Rough figures, taken from calculations and perturbed at random

Calculations on the Sr_Hf–Zr_Hf complex in monoclinic HfO₂ (space group P2₁/c) with approximate HSE06 (remark: the host may rearrange around Sr_Hf(0)) yield a complex binding energy (energy cost of separating the pair) for Sr_Hf⁰ + Zr_Hf⁰ -> (Sr_Hf–Zr_Hf)⁰ of -0.82 eV. With approximate HSE06, we obtain for Ga on Si's site next to interstitial Co in diamond cubic Si (space group Fd-3m) a complex binding energy (energy cost of separating the pair) for neutral pair from neutral constituents of 1.71 eV. Calculations on the N_O–Ta_Hf complex in HfZrO₄ (space group Pc) (compositionally ordered alloy) with approximate HSE06 (remark: some electrons of N_O–Ta_Hf(-4) may be the host's own; some electrons of Ta_Hf(-3) may be the host's own) yield a complex binding energy (energy cost of separating the pair) for N_O¹⁻ + Ta_Hf³⁻ -> (N_O–Ta_Hf)⁴⁻ of -0.69 eV. With approximate HSE06, we obtain for Sc on Si's site next to Ti on Si's site in 4H-SiC (space group P63mc) a complex binding energy (energy cost of separating the pair) for Fermi level at the conduction band minimum of -0.22 eV. With approximate HSE06, we obtain for the F_O–N_O complex in theta-Al₂O₃ a complex binding energy (energy cost of separating the pair) for Fermi level at the valence band maximum of -1.48 eV.